Surrogate-model predictions

{"formula": "niobium diselenide (0001)/barium aluminate (0001)", "xc": "ML-estimated r²SCAN+rVV10", "remark": "this method failed a lab check: work of separation", "work of separation [J/m2]": 0.47}
{"formula": "Ca3SnO(110)/Ba2NF(10-14)", "xc": "ML-estimated r²SCAN+rVV10", "work of separation [J/m2]": 0.88}
{"formula": "I4/mcm TiSb2(110) on Fm-3m NaBr(100)", "xc": "ML-estimated r²SCAN+rVV10", "remark": "this method failed a lab check: work of separation", "work of separation [J/m2]": 0.28}
{"formula": "zirconium diselenide (0001)/silver thiophosphate (010)", "xc": "ML-estimated r²SCAN+rVV10", "work of separation [J/m2]": 0.3}
{"formula": "SmRh(111)/Zr3AlN(001)", "xc": "ML-estimated r²SCAN+rVV10", "work of separation [J/m2]": 3.35}
{"formula": "LuPd(111)/SiC2N4(111)", "xc": "ML-estimated r²SCAN+rVV10", "remark": "this method failed a lab check: work of separation", "work of separation [J/m2]": 1.79}
{"formula": "tungsten(110) coating on N-terminated ε-Fe2N-structured ditantalum nitride (11−21)", "xc": "ML-estimated r²SCAN+rVV10", "remark": "this method has passed no lab check, and failed one on pairs that react", "work of separation [J/m2]": 3.93}
{"formula": "osmium(0001) coating on rhombohedral MoB2-structured molybdenum diboride (10−14)", "xc": "ML-estimated r²SCAN+rVV10", "remark": "this method has passed no lab check, and failed one on pairs that react", "work of separation [J/m2]": 4.42}
{"formula": "Pm-3m TiIr3(110) on P4/nmm ZrS(001)", "xc": "ML-estimated r²SCAN+rVV10", "work of separation [J/m2]": 2.57}
{"formula": "tantalum disilicide (0001)/barium hexafluorosilicate (11-20)", "xc": "ML-estimated r²SCAN+rVV10", "remark": "this method failed a lab check: work of separation", "work of separation [J/m2]": 0.64}
{"formula": "Imma BaAg2(011) on Pmc21 ScAlN2(100) [wurtzite (11-20)]", "xc": "ML-estimated r²SCAN+rVV10", "remark": "this method failed a lab check: work of separation", "work of separation [J/m2]": 1.09}
{"formula": "lanthanum tristannide (111)/lithium sulfide (111)", "xc": "ML-estimated r²SCAN+rVV10", "remark": "this method failed a lab check: work of separation", "work of separation [J/m2]": 0.51}
{"formula": "gold(111)/rubidium fluoride (100)", "xc": "ML-estimated r²SCAN+rVV10", "remark": "this method failed a lab check: work of separation", "work of separation [J/m2]": 0.37}
{"formula": "Fm-3m Fe3Si(110) on Fd-3m MgAl2O4(110)", "xc": "ML-estimated r²SCAN+rVV10", "remark": "this method failed a lab check: work of separation", "work of separation [J/m2]": 1.64}
{"formula": "scandium monosilicide (010)/indium nitride (11-20)", "xc": "ML-estimated r²SCAN+rVV10", "remark": "this method failed a lab check: work of separation", "work of separation [J/m2]": 2.15}
{"formula": "polonium(100)/RbPrSe2(10-11)", "xc": "ML-estimated r²SCAN+rVV10", "remark": "this method failed a lab check: work of separation", "work of separation [J/m2]": 0.34}
{"formula": "lithium cobalt oxide (0001)/CaPdF6(11-20)", "xc": "ML-estimated r²SCAN+rVV10", "work of separation [J/m2]": 1.95}
{"formula": "tantalum trisulfide (10-2)/tin(100)", "xc": "ML-estimated r²SCAN+rVV10", "work of separation [J/m2]": 0.36}
{"formula": "rhodium(111)/aluminum(111)", "xc": "ML-estimated r²SCAN+rVV10", "work of separation [J/m2]": 4.87}
{"formula": "YbIn(100)/Pd3S(001)", "xc": "ML-estimated r²SCAN+rVV10", "work of separation [J/m2]": 3.21}
{"formula": "titanium disilicide (001) (Fddd)/barium germanate (001)", "xc": "ML-estimated r²SCAN+rVV10", "remark": "this method failed a lab check: work of separation", "work of separation [J/m2]": 0.96}
{"formula": "PdCoO2(01-12)/bismuth dioxide (111)", "xc": "ML-estimated r²SCAN+rVV10", "remark": "this method failed a lab check: work of separation", "work of separation [J/m2]": 1.87}
{"formula": "P6/mmm CoSn(20-21) on P-6m2 WC(11-20)", "xc": "ML-estimated r²SCAN+rVV10", "work of separation [J/m2]": 3.41}
{"formula": "P6/mmm MgB2(10-10) on I-42d AgInS2(110)", "xc": "ML-estimated r²SCAN+rVV10", "remark": "this method failed a lab check: work of separation", "work of separation [J/m2]": 1.58}